Machine-learning estimates, not calculations

Q: What does ML-predicted r2SCAN give for Lu_i [+3] in θ-Al2O3?
A: The migration barrier is 1.6 eV.

Q: What does surrogate r2SCAN give for interstitial W in charge state +3 in CdTe in F-43m (zinc-blende)?
A: The migration energy is 1.19 eV.

Q: What does ML-predicted HSE06 give for Ta interstitial with charge +5 in Sc2O3 in Ia-3 (bixbyite)?
A: The long-range migration barrier is 2.31 eV.

Q: What does ML-predicted r2SCAN give for Ga_N with a neighbouring V_N in the +3 charge state in wurtzite AlN?
A: The energy barrier for diffusion (excluding formation) is 3.41 eV.